| compound | space group | case | functional | remark | result |
|---|---|---|---|---|---|
| lithium barium nitride LiBaN | #131 | (221) slab | ML-r2SCAN | - | work function Φ 2.06 eV |
| amorphous As50Si8Te42 | - | - | ML-HSE06 | a learned potential made the glass | predicted band gap excluding tail states 1.48 eV |